These calculated values have been blurred a little, so none is exact

With approximate HSE, we obtain for Sc on Zr's site next to interstitial H in monoclinic ZrO2 in P21/c an association energy for (Sc_Zr-H_i)⁺ from Sc_Zr⁰ + H_i⁺ (isolated defects minus complex) of 0.34 eV.